| Formula | Space group | Functional | Valence-band spin splitting [meV] |
|---|---|---|---|
| Li6CdO4 | P42/nmc, tetragonal | ML-r2SCAN with spin–orbit coupling | 0.00 |
| Rb2Na3SiP3 | Pnma | ML-r2SCAN with spin–orbit coupling | 0.00 |
| Rb2K2TeO5 | P42/mnm, tetragonal | ML-r2SCAN with spin–orbit coupling | 0.00 |
| Na4BaAs2 | R-3m, rhombohedral | ML-r2SCAN with spin–orbit coupling | 0.00 |
| KFe(CO)3(CN)3 | R-3, rhombohedral | ML-r2SCAN with spin–orbit coupling | 0.00 |
| CsKCl2 | P4/nmm, tetragonal | ML-r2SCAN with spin–orbit coupling | 0.00 |
| HfO(NO3)2 | P21 | ML-r2SCAN with spin–orbit coupling | 0.31 |
| Sr2In2SiO7 | P21, monoclinic | ML-r2SCAN with spin–orbit coupling | 0.47 |